Surrogate-model predictions

crystal & symmetry & case & theory & remark & result \\
\hline
2H-AlN & - & Ga$_{Al}$-Ta$_{Al}$ complex & ML-predicted hybrid DFT (HSE06) & - & association energy (positive = bound) for neutral pair from neutral constituents 0.07 eV \\
diamond cubic Si & Fd$\bar{3}$m & As$_{Si}$-Cr$_{i}$ complex & ML-hybrid DFT (HSE06) & shallow levels aren't counted & (2+/1+) CTL above the VBM 0.61 eV \\
Al$_{2}$O$_{3}$ & C2/m & vacancy-assisted diffusion of substitutional Cu on Al sites, θ-phase, charge state -4 & ML-predicted hybrid DFT (HSE06) & - & migration barrier 2.16 eV \\
cubic In$_{2}$O$_{3}$ & - & La$_{In}$-P$_{O}$ complex & estimated hybrid DFT (HSE06) & shallow levels aren't counted & (5+/3+) CTL above the VBM 1.37 eV \\